We used a machine-learned model to estimate what the named method would give for every value below; these are not calculations or measurements. Some random noise has been added.

If ML-predicted r2SCAN+rVV10 is used for the Mg(0001)/TiC(001) junction incorporating 11.7 oxygen atoms per square nanometre (remark: this method has passed no lab check, and failed one on pairs that react), the resulting relaxed separation energy per unit area is 0.9 J m-2.
Result for an overlayer of Mo(110) on V-ended V3Si(001) with an amount of boron equivalent to 0.25 ML at the buried interface (remark: not checked against measurements), ML-predicted r²SCAN level, film-substrate work of separation (including relaxation, with the impurity remaining on the surface where it is more stable): 4.17 J m-2.
With ML-predicted r²SCAN, the work of separation (relaxed separated slabs minus the joined interface, per unit area, with the impurity on its preferred side) for an interface holding boron at 12.9 atoms per nm² between NiAl(110) and N-ended ε-TaN-structured TaN(11-21) (remark: not checked against measurements) is 2.89 J m-2.
The predicted interfacial work of separation for the Ag(111)-on-C49-structured TiSi2(001) interface carrying 9.1e14 boron atoms per square centimetre (remark: this method has passed no lab check, and failed one on pairs that react), using ML-predicted r2SCAN+rVV10, is 1.8 J m-2.
With exchange and correlation described by ML-predicted r²SCAN, the relaxed interfacial work of separation for C54-structured TiSi2(001) covered first with an amount of chromium equivalent to 1/4 ML and then with Sn(100) (remark: not checked against measurements) is about 1.3 J m-2.
In the ML-predicted r2SCAN+rVV10 description of the In(101)/Mo2C(111) interface after the addition of phosphorus at 7.1 atoms per nm² (remark: this method has passed no lab check, and failed one on pairs that react), the relaxed film-substrate work of separation is 1.2 J m-2.
